Machine-learning estimates, not calculations

With ML-predicted r2SCAN+rVV10, we obtain for P6/mmm YB2(10-10) on Fd-3m C(110) (remark: this method failed a lab check: work of separation) a work of separation of 5.29 J/m². With ML-predicted r2SCAN+rVV10, we obtain for Pm-3m TmIn3(110) on Cmcm FeAl6(100) a work of separation of 1.96 J/m².